Estimates, from a fitted model

# ML-estimated band gap [electron volts]; ML-estimated formation enthalpy per atom [eV per atom]; ML-estimated modulus of elasticity [GPa]; ML-estimated thermal conductivity [W/(m K)]
rhombohedral Bi<sub>0.5</sub>Sb<sub>1.5</sub>Se<sub>3</sub> [R-3m] is 0.49 -0.26 52 0.9
Ge<sub>0.55</sub>Sn<sub>0.45</sub>O<sub>2</sub> is 4.02 -1.96 290 35
Be<sub>0.9</sub>Hg<sub>0.1</sub>O is 4.83 -2.79 220 10
Bi<sub>3</sub>HgP<sub>3</sub>S<sub>7</sub>Te<sub>3</sub> is 1.02 -0.26 36 0.61
Hf<sub>0.04</sub>Ti<sub>0.96</sub>O<sub>2</sub> is 3.18 -3.28 260 5.4
ScCu(PSe3)2 is 1.52 -0.64 41 3.3
LaTe<sub>0.7</sub>Se<sub>0.3</sub>Cl is 1.86 -2.30 71 1.1
RuI<sub>1.7</sub>Cl<sub>0.3</sub>O is 0.62 -0.62 46 1.7